Machine-learning estimates, not calculations

Formula; Symmetry; System; Method; Remark; Transition level for 0/-1 relative to the VBM [eV]
HfO2; Pca21; Ca_Hf-Cr_i complex; estimated HSE06; shallow levels aren't counted; 3.46